Within ML-r²SCAN+rVV10 with HSE06 band edges, interstitial S in PCuS2 (Pnma) (in the growth that favours it most) (remark: further charges may be stable) is found to have a midgap formation energy of 1.82 eV.
Within ML-r²SCAN with HSE06 band edges, a magnesium self-interstitial in BaMgO<sub>2</sub> (#63) (under the most favorable growth conditions for the defect) (remark: further charges may be stable) is found to have a midgap formation energy of 1.22 eV.
Within ML-r²SCAN+rVV10 with HSE06 band edges, sulfur incorporated on the selenium sublattice in ordered Hg<sub>0.25</sub>Zn<sub>0.75</sub>Se (#31) (under the most favorable growth conditions for the defect) (remark: further charges may be stable) is found to have a midgap formation energy of 0.12 eV.
Nitrogen incorporated on the oxygen sublattice in InAlO<sub>3</sub> (#194) (under the most favorable growth conditions for the defect) was studied in ML-r²SCAN with HSE06 band edges (remark: further charges may be stable), where its midgap formation energy equals 3.06 eV.